Machine-learning estimates for possibly hypothetical materials (not simulated directly):

## non-crystalline Al–La–Si–Ta–O (21.8 at.% Al, 9.9 at.% La, 4.2 at.% Si, 2.3 at.% Ta and 61.8 at.% O)
ML-DFT (r2SCAN) results
remark: a learned potential made the glass
formation energy: -3.29 eV atom⁻¹

## orthorhombic C7H4Cu2B6 in P2_12_12_1
ML-r²SCAN+rVV10 results
enthalpy of formation: 0.00 eV atom⁻¹

## MgSe1−xTex (x = 0.8125)/MgTe heterojunction, (001) orientation, at the in-plane lattice constant of Zn0.5625Cd0.4375Te
ML-HSE06+SOC results
remark: this method failed a lab check
conduction band offset of MgTe with respect to MgSe0.1875Te0.8125: 0.22 eV

## NiHf/a-Al2O3 interface
ML-DFT (r2SCAN) results
remark: a learned potential made the glass; this method failed a lab check
effective metal work function: 3.74 eV

## crystalline Mo3ZrN4/a-ZrO2 interface, with 2 interfacial O atoms per nm²
ML-DFT (r2SCAN) results
remark: a learned potential made the glass; this method failed a lab check
effective metal work function: 4.18 eV

## orthorhombic Ba2Hg7TeSe10 in Pmn2_1, Al interstitial
an ML model of the study of a defect (r²SCAN, against HSE06's band edges) results
remark: further charges may be stable
ΔHf of the defect at EF = E_VBM + Eg/2 in its most favorable growth limit: 1.18 eV

## orthorhombic lanthanum terbium nickel carbide La2Tb2Ni6C7 in Ibam, paired La-on-Ni and Ni-on-La antisites, charge: 0
ML-DFT (r2SCAN) results
energy cost of swapping two nearby atoms: 4.38 eV

## Al2Te2S in R-3m, F on S's site
ML-hybrid DFT (HSE06) results
remark: further charges may be stable
(+/0) donor level above the valence band: 1.26 eV

## hexagonal Sc2PTe in P6_3/mmc
ML-DFT (r2SCAN) results
incompressibility: 85 GPa

## orthorhombic cesium indium antimonide Cs3InSb2 in Pnma
ML-r²SCAN+rVV10 results
enthalpy of formation: -0.61 eV atom⁻¹

## monoclinic CsNa2Be6(BO3)5 in C2
ML-hybrid DFT (HSE06) results
high-frequency dielectric constant: 2.38

## orthorhombic GeNiRhO4 in Imma
ML-r²SCAN+U results
incompressibility: 203 GPa